| Formula | Symmetry | Method | low-frequency dielectric constant |
|---|---|---|---|
| YGeBSe4 | C2/c | ML-r2SCAN and r2SCAN+rVV10 | 21.5 |